Within ML-HSE06, melt-quenched amorphous Si23.2Al9.9Y5O48.3N13.6 (remark: a learned potential made the glass) is found to have an estimated gap with tail states of 4.72 eV.

Within ML-r2SCAN, La2LuInO6 [P21/c] (at 300 K) is found to have an isotopically pure lattice thermal conductivity of 3.22 W/(m K).

the BaTiO3–Sr0.5Ca0.5Hf0.5Sn0.5O3 heterointerface, (001) orientation, at the in-plane lattice constant of AgSbN3 was studied in an ML model of a dielectric-dependent hybrid + SOC (remark: this method failed a lab check), where its electron barrier from the first layer into the second equals 2.69 eV.

LiMn2NiO4 [#64] was studied in ML-r2SCAN+U, where its estimated band gap equals 0.89 eV.

Within ML-HSE06 + SOC, In0.125Ga0.875Sb0.25P0.75/In0.375Al0.625As on In0.8125Ga0.1875P(001) (remark: this method failed a lab check) is found to have a hole barrier from the first layer into the second of 0.38 eV.

Within ML-HSE06, Y on Ce's site in CeAuS2 [Pnma] (remark: further charges may be stable) is found to have a transition level above valence band (0/-1) of 1.54 eV.

Within ML-r2SCAN, the Y4Fe3C5 (001) surface [#12] is found to have a surface energy of 1.42 J/m2.

Ho3B4BrO10 [#167] was studied in ML-r2SCAN, where its energy of formation equals -3.15 eV/atom.

melt-quenched amorphous Y15.2Si14.5Al7.4O62.9 was studied in ML-r2SCAN (remark: a learned potential made the glass), where its estimated gap with tail states equals 4.58 eV.

Within ML-r2SCAN+rVV10 with HSE06 band edges, Sb(0001)/rhombohedral perovskite-type LaAlO3(10−14) is found to have an electron barrier of 2.03 eV.

Within ML-r2SCAN+rVV10, Ba2AsTe3 [Immm] is found to have a plasma frequency of 3.43 eV.

HfTiP [#139] was studied in ML-r2SCAN, where its phonon-limited resistivity at 300 K equals 18.6 μΩ cm.